Surrogate-model predictions

Crystal & Functional & Remark & Result \\
\hline
tetragonal Zr$_2$Ni(101) on an orthorhombic Cr$_3$C$_2$(001) substrate & surrogate r²SCAN+rVV10 & - & work of separation per unit area 4.09 J/m2 \\
rhombohedral BiAlO$_3$(11$\bar{2}$0) on a trigonal Te(10$\bar{1}$0) substrate & surrogate r²SCAN+rVV10 & - & work of separation per unit area 0.28 J/m2 \\
L12 ScRh$_3$(110) on a cubic MgAg(100) substrate & surrogate r²SCAN+rVV10 & - & work of separation per unit area 3.25 J/m2 \\
cubic LaMg$_2$(100) on a tetragonal NbPd$_3$(001) substrate & surrogate r²SCAN+rVV10 & - & work of separation per unit area 2.95 J/m2 \\
Ce(111)–X1 oxyorthosilicate-structured La$_2$SiO$_5$($\bar{1}$01) interface & surrogate r²SCAN+rVV10 & this method failed a lab check: a work of adhesion's change between two substrates & interface separation energy 1.22 J/m2 \\
RbO(001)/K₂PtCl₄(201) interface & surrogate r²SCAN+rVV10 & - & work of separation per unit area 0.3 J/m2 \\
TiAl(101)–MnP-structured PtSi(011) interface & surrogate r²SCAN+rVV10 & this method has passed no lab check, and failed one on pairs that react & interface separation energy 2.93 J/m2 \\
TaN(10$\bar{1}$0) (P$\bar{6}$m2) on a cubic BaS(100) substrate & surrogate r²SCAN+rVV10 & this method failed a lab check: work of separation & work of separation per unit area 0.64 J/m2 \\
P42/mnm SnO2(101) on P63/mmc InGaO3(0001) & surrogate r²SCAN+rVV10 & - & work of separation per unit area 1.89 J/m2 \\
P-3m1 Sc2C(0001) on Pm-3m LaSn3(100) & surrogate r²SCAN+rVV10 & - & work of separation per unit area 2.55 J/m2 \\
β-DyH$_2$(110) on a tetragonal TiGa$_3$(112) substrate & surrogate r²SCAN+rVV10 & - & work of separation per unit area 1.83 J/m2 \\
orthorhombic ZrSi(010) on a rhombohedral RbSmO$_2$(10$\bar{1}$4) substrate & surrogate r²SCAN+rVV10 & this method failed a lab check: work of separation & work of separation per unit area 1.05 J/m2 \\